Properties predicted by machine learning for real and hypothetical materials (not calculations):

Crystal	Symmetry	System	Theory	Valence band maximum below the vacuum level [eV]
monoclinic Li3Ca2NbN4	C2/c, #15	(001) surface plane, from the bulk band edges	ML-r²SCAN	3.59
monoclinic RaMgCrF7	P21/c, #14	(010) surface plane, from the bulk band edges	ML-r²SCAN	7.24
monoclinic AlSb3Te6	P21/m, #11	(100) surface plane, from the bulk band edges	ML-r2SCAN+rVV10	4.63
monoclinic aluminum titanate	Pc, #7	(011) surface plane, from the bulk band edges	ML-HSE	7.97
monoclinic C11H13ClN2O2	P21, #4	(10-2) surface plane, from the bulk band edges	ML-HSE	6.14
orthorhombic Rb2AgTaS4	Fddd, #70	(010) surface plane, from the bulk band edges	ML-HSE	6.06
orthorhombic Rb2As3	Fmmm, #69	(010) surface plane, from the bulk band edges	ML-r²SCAN	2.25
monoclinic Np2InAuF12	C2/c, #15	(312) surface plane, from the bulk band edges	ML-r²SCAN	6.97
RaSr2O3	P-3m1	(11-20) surface, from the bulk band edges	ML-r²SCAN	3.51
WO(SeO4)2	P21/c	(100) surface, from the bulk band edges	ML-HSE	10.57
trigonal nickel oxide	P3221, #154	(20-21) surface plane, from the bulk band edges	ML-r2SCAN+rVV10	5.29
hexagonal LaNb3O9	P63/m, #176	(21-31) surface plane, from the bulk band edges	ML-r²SCAN	7.88